Surrogate-model predictions

Y3Al5O12 (Ia-3d), Ta migration by the interstitial mechanism, garnet, charge +2 | ML-hybrid DFT (HSE06) | migration barrier 1.45 eV
fluorite calcium fluoride, H(i)–Mn(i) pair | estimated hybrid DFT (HSE06) | pairing energy (neutral defects, isolated defects minus complex) 2.15 eV
monoclinic hafnium dioxide, Na(i)–O(i) pair | ML-hybrid DFT (HSE06) (remark: shallow levels aren't counted) | double donor level (+1/+2) above E_v 0.6 eV
gallium(III) nitride, F(N)–Ga(i) pair | ML-predicted hybrid DFT (HSE06) | pairing energy (F(N)[+2] + Ga(i)[+1] → (F(N)–Ga(i))[+3], isolated defects minus complex) 0.29 eV
monoclinic zirconium oxide, Ca(Zr)–Na(i) pair | estimated hybrid DFT (HSE06) (remark: shallow levels aren't counted) | transition level (-1/+1) above E_v 1.08 eV
alpha-Al2O3 (R-3c), In on Al's site next to interstitial C | ML-predicted hybrid DFT (HSE06) (remark: shallow levels aren't counted) | double donor level (+1/+2) above E_v 2.49 eV
beta-Si3N4 (P63/m), Be on Si's site next to interstitial Na | surrogate hybrid DFT (HSE06) (remark: shallow levels aren't counted) | acceptor level (-1/0) above E_v 0.76 eV
cadmium telluride, argon hopping between interstitial positions, q=0 | surrogate DFT (r2SCAN) | migration barrier 0.74 eV
IGZO (P2/m), As(O)–Y(Zn) pair, an ordered alloy | surrogate hybrid DFT (HSE06) (remark: shallow levels aren't counted) | donor level (0/+1) above E_v 1.81 eV
beta-gallia, Li(Ga)–O(i) pair | ML-predicted hybrid DFT (HSE06) | pairing energy (neutral defects, isolated defects minus complex) 2.1 eV
hexagonal lanthanum(III) oxide, C(O)–Co(i) pair | ML-predicted hybrid DFT (HSE06) (remark: shallow levels aren't counted) | donor level (0/+1) below E_c 2.07 eV
hafnium orthosilicate (I41/amd), V(Si)–Be(i) pair | estimated hybrid DFT (HSE06) | pairing energy (neutral defects, isolated defects minus complex) 8.94 eV
diamond cubic Si (Fd-3m), Mg on Si's site next to interstitial O | ML-estimated hybrid DFT (HSE06) | pairing energy (E_F at the VBM, isolated defects minus complex) 1.17 eV
wurtzite beryllia, Sc(Be)–Y(Be) pair | estimated hybrid DFT (HSE06) (remark: shallow levels aren't counted) | acceptor level (-1/0) above E_v 8.29 eV
zinc-blende SiGe (F-43m), Zr on Ge's site next to interstitial Ni, an ordered alloy | estimated hybrid DFT (HSE06) | pairing energy (neutral defects, isolated defects minus complex) 0.29 eV
magnesia, Fe(Mg)–Cu(i) pair | ML-estimated hybrid DFT (HSE06) (remark: shallow levels aren't counted) | triple donor level (+2/+3) above E_v 1.92 eV
diamond-cubic Ge (Fd-3m), Si on Ge's site next to interstitial N | ML-estimated hybrid DFT (HSE06) | pairing energy (Si(Ge)[0] + N(i)[0] → (Si(Ge)–N(i))[0], isolated defects minus complex) 0.49 eV
zirconium orthosilicate (I41/amd), Hf(Si)–Y(Zr) pair | ML-estimated hybrid DFT (HSE06) | pairing energy (Hf(Si)[+1] + Y(Zr)[0] → (Hf(Si)–Y(Zr))[+1], isolated defects minus complex) 0.22 eV
zinc-blende AlAs (F-43m), P on Al's site next to Si on Al's site | estimated hybrid DFT (HSE06) | pairing energy (P(Al)[+2] + Si(Al)[+1] → (P(Al)–Si(Al))[+3], isolated defects minus complex) -0.69 eV
aluminum nitride, O(N)–Y(Al) pair | estimated hybrid DFT (HSE06) | pairing energy (neutral defects, isolated defects minus complex) 0.92 eV
HZO (Pc), S(O)–Zr(Hf) pair, an ordered alloy | ML-predicted hybrid DFT (HSE06) | pairing energy (S(O)[0] + Zr(Hf)[0] → (S(O)–Zr(Hf))[0], isolated defects minus complex) 0.17 eV
hexagonal boron nitride, C(N)–Fe(B) pair | ML-predicted hybrid DFT (HSE06) | pairing energy (neutral defects, isolated defects minus complex) 1.14 eV
3C-silicon carbide (F-43m), zirconium hopping between interstitial positions, q=0 | ML-predicted DFT (r2SCAN) | migration barrier 1.75 eV
2H-WSe2 (P63/mmc), La on W's site next to P on Se's site | ML-hybrid DFT (HSE06) (remark: shallow levels aren't counted) | donor level (0/+1) above E_v 0.07 eV